formula & space group & theory & bulk modulus [GPa] \\
\hline
PrThPd6 & Fm-3m & ML-DFT-r2SCAN & 139 \\